Approximate values: calculated results with some random noise added.

The interfacial segregation energy relative to bulk Si0.5Ge0.5 that approximate r2SCAN assigns to gallium substituted for germanium or silicon at the interface of Si0.5Ge0.5 grown on Si(110) (0.6 × 10¹⁴ atoms per square centimeter) (remark: the alloy is an ordered stand-in) is 0.04 eV.
If approximate HSE06 is used for S substituting for As at the In0.25Ga0.75As/GaAs(001) heterointerface (1.56 × 10¹⁴ atoms per square centimeter), the resulting interfacial segregation energy relative to bulk GaAs is -0.07 eV.
If you need the solute segregation energy ΔE_seg referenced to a bulk-like site in Si for interstitial copper at the interface of GaP grown on (001)-oriented silicon (0.84 × 10¹⁴ atoms per square centimeter), approximate r2SCAN gives about -0.01 eV.
In the case of Mn substituting for Ga or In at the In0.25Ga0.75As/GaAs(001) interface (1.56 × 10¹⁴ atoms per square centimeter), the interfacial segregation energy relative to bulk GaAs from approximate HSE06 is about -0.19 eV.
We report the approximate HSE06 solute segregation energy ΔE_seg referenced to a bulk-like site in Ge for interstitial bromine at the interface of Si0.5Ge0.5 grown on (001)-oriented germanium (1.55 × 10¹⁴ atoms per square centimeter) (remark: the alloy is an ordered stand-in) as -0.1 eV.
The short answer is that the approximate r2SCAN interfacial segregation energy relative to bulk GaN for Se in place of N at the interface of AlN on GaN(0001) (2.85×10¹⁴ per cm²) is 0.08 eV.
In the case of indium substituted for germanium or silicon at the interface of Si0.5Ge0.5 grown on Si(111) (1.95 × 10¹⁴ atoms per square centimeter) (remark: the alloy is an ordered stand-in), the interfacial segregation energy relative to bulk Si0.5Ge0.5 from approximate r2SCAN is 0.16 eV.
As for Fe substituting for Al, Ga or In at the In0.5Al0.5As/In0.5Ga0.5As(001) interface (1.44 × 10¹⁴ atoms per square centimeter), the interfacial segregation energy relative to bulk In0.5Ga0.5As with approximate r2SCAN comes out at about 0.0 eV.
Within approximate r2SCAN, the interfacial segregation energy relative to bulk AlN for O substituting for N at the AlN/GaN(0001) heterointerface (2.85 × 10¹⁴ atoms per square centimeter) comes to about -0.46 eV.
For Bi substituting for As at the In0.5Al0.5As/In0.5Ga0.5As(001) heterointerface (0.72 × 10¹⁴ atoms per square centimeter), the approximate r2SCAN interfacial segregation energy relative to bulk In0.5Ga0.5As is 0.0 eV.
Approximate HSE06 interfacial segregation energy relative to bulk GaAs for C substituting for As at the AlAs/GaAs(001) heterointerface (1.56 × 10¹⁴ atoms per square centimeter): -0.46 eV.
Modelling Tl in place of Ge or Si at the interface of Ge on Si(111) (1.95×10¹⁴ per cm²) with approximate HSE06, one finds that the solute segregation energy ΔE_seg referenced to a bulk-like site in Ge is about 0.1 eV.
If approximate r2SCAN is used for Ga in place of Ge or Si at the interface of Si0.5Ge0.5 on Si(001) (1.69×10¹⁴ per cm²) (remark: the alloy is an ordered stand-in), the resulting interfacial segregation energy relative to bulk Si0.5Ge0.5 is 0.0 eV.
Turning to Sc substituting for Ga or In at the In0.5Ga0.5As/InP(001) interface (0.72 × 10¹⁴ atoms per square centimeter), the approximate r2SCAN interfacial segregation energy relative to bulk InP amounts to -0.02 eV.
The table lists the approximate HSE06 solute segregation energy ΔE_seg referenced to a bulk-like site in Ge for gallium replacing germanium or silicon at the interface between the Ge layer and the Si0.25Ge0.75(001) substrate (1.59 × 10¹⁴ atoms per square centimeter) (remark: the alloy is an ordered stand-in) as 0.09 eV.
The interfacial segregation energy relative to bulk Si0.75Ge0.25 that approximate r2SCAN assigns to gallium substituted for germanium or silicon at the interface of Si0.75Ge0.25 grown on Si(001) (0.84 × 10¹⁴ atoms per square centimeter) (remark: the alloy is an ordered stand-in) is about 0.05 eV.
Within the approximate HSE06 approximation, the solute segregation energy ΔE_seg referenced to a bulk-like site in Ge for the Si0.5Ge0.5/Ge(001) heterojunction with an interfacial Ge or Si atom replaced by Be (1.55 × 10¹⁴ atoms per square centimeter) (remark: the alloy is an ordered stand-in) takes the value about 0.14 eV.
Within the approximate r2SCAN approximation, the interfacial segregation energy relative to bulk In0.5Al0.5P for Cd substituting for Al, Ga or In at the In0.5Al0.5P/In0.5Ga0.5P(001) interface (0.78 × 10¹⁴ atoms per square centimeter) takes the value about -0.2 eV.
